Machine-learning estimates, not calculations

We ran ML-estimated r²SCAN+rVV10 on half-Heusler YPtSb (110) deposited on tetragonal CuGaSe₂ (110) and found that its work of separation is 1.13 J m⁻². When B1 HoAs (100) deposited on cubic Fe (110) is calculated with ML-estimated r²SCAN+rVV10, the work of separation is 2.23 J m⁻². We ran ML-estimated r²SCAN+rVV10 on Ag(001) on KTaO3(110) (cubic perovskite structure) (remark: this method failed a lab check: a work of adhesion's change between two substrates) and found that its work of separation is 0.7 J m⁻². We ran ML-estimated r²SCAN+rVV10 on orthorhombic CaCl₂ (010) deposited on tetragonal Ba₂PbO₄ (001) and found that its work of separation is 0.41 J m⁻². When orthorhombic Rh₂S₃ (010) deposited on NaCl-type KI (110) is calculated with ML-estimated r²SCAN+rVV10, the work of separation is 0.37 J m⁻². When the interface between Pt (001) and TaN-terminated ε-Fe2N-type Ta₂N (112̄1) is calculated with ML-estimated r²SCAN+rVV10 (remark: this method has passed no lab check, and failed one on pairs that react), the work of separation is 5.37 J m⁻². We ran ML-estimated r²SCAN+rVV10 on cubic NiAl (110) deposited on cubic ZnGa₂O₄ (110) (remark: this method failed a lab check: work of separation) and found that its work of separation is 1.74 J m⁻². We ran ML-estimated r²SCAN+rVV10 on Pm-3m FeNi3(100) on Pa-3 FeS2(100) (remark: this method failed a lab check: work of separation) and found that its work of separation is 2.69 J m⁻². We ran ML-estimated r²SCAN+rVV10 on Cu(111) on Ta2C(01−11) (anti-CdI2 structure) (remark: this method has passed no lab check, and failed one on pairs that react) and found that its work of separation is 3.34 J m⁻². When rhombohedral RbSmS₂ (0001) deposited on rhombohedral SnSb₂Te₄ (0001) is calculated with ML-estimated r²SCAN+rVV10, the work of separation is 0.27 J m⁻². When Cmcm HfGe2(010) on P63/mmc C(0001) is calculated with ML-estimated r²SCAN+rVV10, the work of separation is 0.62 J m⁻². We ran ML-estimated r²SCAN+rVV10 on Pa-3 PtP2(110) on Pnma PrScO3(100) and found that its work of separation is 1.48 J m⁻². We ran ML-estimated r²SCAN+rVV10 on cubic V₃Sb (100) deposited on tetragonal NbAs (103) and found that its work of separation is 2.94 J m⁻². When pyrite CuS₂ (100) deposited on cubic BaZrO₃ (100) is calculated with ML-estimated r²SCAN+rVV10 (remark: this method failed a lab check: work of separation), the work of separation is 0.74 J m⁻². When P-4m2 AlGaAs2(112) [zincblende (110)] on Pnma LaScO3(001) is calculated with ML-estimated r²SCAN+rVV10, the work of separation is 1.69 J m⁻². We ran ML-estimated r²SCAN+rVV10 on cubic HfC (100) deposited on monoclinic HfO₂ (111̄) (remark: this method failed a lab check: work of separation) and found that its work of separation is 1.48 J m⁻². When 413 MAX phase AlTi₄N₃ (0001) deposited on body-centered cubic Mo (110) is calculated with ML-estimated r²SCAN+rVV10, the work of separation is 5.7 J m⁻². We ran ML-estimated r²SCAN+rVV10 on NiAl(110) on Zr-ended Zr2SnC(0001) (211 MAX structure) (remark: this method has passed no lab check, and failed one on pairs that react) and found that its work of separation is 3.89 J m⁻². We ran ML-estimated r²SCAN+rVV10 on tetragonal CuInS₂ (110) deposited on cubic Mg₂Si (110) and found that its work of separation is 1.12 J m⁻². We ran ML-estimated r²SCAN+rVV10 on P42/mnm IrO2(101) on Pm-3m BaNbO3(110) and found that its work of separation is 2.42 J m⁻². When tetragonal AgAlSe₂ (101) deposited on half-Heusler YNiSb (110) is calculated with ML-estimated r²SCAN+rVV10, the work of separation is 1.42 J m⁻². When 3C-Ag (111) deposited on hexagonal Pt₂Si₃ (101̄0) is calculated with ML-estimated r²SCAN+rVV10, the work of separation is 1.92 J m⁻². We ran ML-estimated r²SCAN+rVV10 on orthorhombic LaGaO₃ (001) deposited on cubic Na₂S (110) and found that its work of separation is 1 J m⁻². When the interface between Zr (0001) and Si₃N₄ (101̄0) (α-silicon nitride type) is calculated with ML-estimated r²SCAN+rVV10 (remark: this method failed its lab check), the work of separation is 3.57 J m⁻².